Surrogate-model predictions for real and hypothetical materials (not calculations):

With ML-r2SCAN+rVV10 shifted to the HSE06 gap, we obtain for C18H34Ge4O2 in No. 2 a refractive index at long wavelengths of 1.7.

Calculations on lanthanum europium oxide (La11Eu5O24) in No. 5 with ML-r²SCAN yield a highest longitudinal phonon frequency at gamma of 547 cm-1.

With ML-r2SCAN+rVV10, we obtain for Cs4Ca2ZnCdSb4 in P-1 an isochoric specific heat at 298 K of 0.23 J/(g K).

With ML-r²SCAN, we obtain for SrY10ZrPd in Pmmn a reflectance (450 nm) of 52 %.